Surrogate-model predictions

When the MoO2(001) (P42/mnm)/Na(111) (Im-3m) interface is calculated with estimated r2SCAN+rVV10, the work of separation is 1.4 J/m².
We ran estimated r2SCAN+rVV10 on the BaSiF6(11-20) (R-3m)/PbClF(001) (P4/nmm) interface and found that its work of separation is 0.2 J/m².
When the Hf2S(0001) (P63/mmc)/TiGa3(001) (I4/mmm) interface is calculated with estimated r2SCAN+rVV10, the work of separation is 3.6 J/m².
We ran estimated r2SCAN+rVV10 on the NbIr(100) (P4/mmm)/TaAs2(20-1) (C2/m) interface and found that its work of separation is 3.3 J/m².
We ran estimated r2SCAN+rVV10 on the Nb3Te(110) (Pm-3n)/LiO(11-20) (P63/mmc) interface (remark: this method failed a lab check: work of separation) and found that its work of separation is 6.9 J/m².
When the Ti6Ge5(010) (Ibam)/C(100) (Fd-3m) interface is calculated with estimated r2SCAN+rVV10 (remark: this method failed a lab check: work of separation), the work of separation is 3.7 J/m².
We ran estimated r2SCAN+rVV10 on the Ta2N(11-2-1) (P-31m)/Ag(110) (Fm-3m) interface and found that its work of separation is 2.4 J/m².
We ran estimated r2SCAN+rVV10 on the Mg(10-10) (P63/mmc)/LaMg3(111) (Fm-3m) interface and found that its work of separation is 1.6 J/m².
We ran estimated r2SCAN+rVV10 on the TiGa3(001) (I4/mmm)/Zr2Ni(110) (I4/mcm) interface and found that its work of separation is 3.4 J/m².
We ran estimated r2SCAN+rVV10 on Fd-3m LaNi2(111) on F-43m CdTe(111)B (remark: this method failed a lab check: work of separation) and found that its work of separation is 2 J/m².
We ran estimated r2SCAN+rVV10 on the Y2BiO2(001) (I4/mmm)/BaO(100) (Fm-3m) interface (remark: this method failed a lab check: work of separation) and found that its work of separation is 1.3 J/m².
We ran estimated r2SCAN+rVV10 on the ZrS(001) (P4/nmm)/TiAlN2(110) (P4/mmm) [rock salt (100)] interface and found that its work of separation is 1 J/m².
When the CuAlSe2(110) (I-42d)/BaTiO3(110) (P4mm) interface is calculated with estimated r2SCAN+rVV10, the work of separation is 1.4 J/m².
When the TiAl(001) (P4/mmm)/LaTe(100) (Fm-3m) interface is calculated with estimated r2SCAN+rVV10, the work of separation is 1.9 J/m².
We ran estimated r2SCAN+rVV10 on the Mg(10-10) (P63/mmc)/AgAlTe2(101) (I-42d) interface (remark: this method failed a lab check: work of separation) and found that its work of separation is 0.9 J/m².
We ran estimated r2SCAN+rVV10 on the ZrB12(100) (Fm-3m)/CdO(100) (Fm-3m) interface (remark: this method failed a lab check: work of separation) and found that its work of separation is 1.8 J/m².